Machine-learning estimates, not calculations

We ran surrogate r2SCAN+rVV10 on a Rb₂Te(111) [Fm3̄m]/KCuO₂(110) [Cmcm] stack and found that its work of separation is 0.38 J/m².

We ran surrogate r2SCAN+rVV10 on a BeTe(111)A [F4̄3m]/Mg₂Si(111) [Fm3̄m] stack and found that its work of separation is 0.94 J/m².

We ran surrogate r2SCAN+rVV10 on a Re(101̄0) [P6₃/mmc]/CoSi₂(110) [Fm3̄m] stack and found that its work of separation is 4.89 J/m².

We ran surrogate r2SCAN+rVV10 on P21/c Pd7Se2(001) on P63/mmc Zr(0001) and found that its work of separation is 4.16 J/m².

We ran surrogate r2SCAN+rVV10 on a Hf₃Si₂(100) [P4/mbm]/CuCl(110) [F4̄3m] stack (remark: this method failed a lab check: work of separation) and found that its work of separation is 2.53 J/m².

When Pnma SrHfO3(010) on Pnma Sb2Se3(100) is calculated with surrogate r2SCAN+rVV10, the work of separation is 0.5 J/m².

When F-43m CdTe(110) on F-43m ScAuSn(110) is calculated with surrogate r2SCAN+rVV10, the work of separation is 1.48 J/m².

We ran surrogate r2SCAN+rVV10 on Fm-3m TbAs(100) on P4/nmm CaHBr(001) (remark: this method failed a lab check: work of separation) and found that its work of separation is 0.29 J/m².

We ran surrogate r2SCAN+rVV10 on a TaNi₃(001) [Pmmn]/Co(111) [Fm3̄m] stack and found that its work of separation is 4.63 J/m².

When a KH(110) [Fm3̄m]/SrTiO₃(100) [Pm3̄m] stack is calculated with surrogate r2SCAN+rVV10, the work of separation is 1.37 J/m².

When a DyH₂(111) [Fm3̄m]/Li₂AgSb(110) [F4̄3m] stack is calculated with surrogate r2SCAN+rVV10 (remark: this method failed a lab check: work of separation), the work of separation is 1.17 J/m².

We ran surrogate r2SCAN+rVV10 on a SiC(111)A [F4̄3m]/MgPSe₃(0001) [R3̄] stack and found that its work of separation is 1.56 J/m².